Properties predicted by machine learning for materials that may not exist (not calculations):

AlCr2Ga2Fe2Sn (I4/mmm) by ML-r2SCAN meta-GGA => formation energy 0.0 eV/atom
intermetallic Sm$_2$Au$_2$Hg (P4/mbm, tetragonal) by ML-r²SCAN+rVV10 => formation energy -0.8 eV/atom
BeCu$_3$TeSe$_3$ (P1, triclinic) by ML-HSE06 hybrid DFT => formation energy -0.3 eV/atom
BaBi$_2$Te$_4$ (barium bismuth telluride) (I$\bar{4}$2d, tetragonal) by ML-HSEsol => formation energy -0.7 eV/atom
Mg$_2$Pd$_5$P$_2$ (magnesium palladium phosphide) (P4/mmm, tetragonal) by ML-DFT (PBEsol) => formation energy -0.7 eV/atom
KSc$_2$La$_2$B$_6$O$_2$ (Pbam, orthorhombic) by ML-r2SCAN meta-GGA => formation energy -1.4 eV/atom
CsBa$_2$Bi$_2$O$_7$ (cesium barium bismuth oxide) (I4/mmm, tetragonal) by ML-r2SCAN meta-GGA => formation energy -1.9 eV/atom
InSb2IrPtRh (P63mc) by ML-r2SCAN meta-GGA => formation energy -0.4 eV/atom